Estimates, from a fitted model

Each compound, then its ML-estimated electronic dielectric constant
PbBr4: 4.84
In0.13Al0.64P0.06B0.23N0.94: 4.65
MnI: 5.6
Cd2.7Zn0.3As2: 15.3
CoPbF4: 2.75
BaCoSi2O6: 2.89
K0.4Li0.6F (#225): 1.86
GdTl6GaO6: 6.2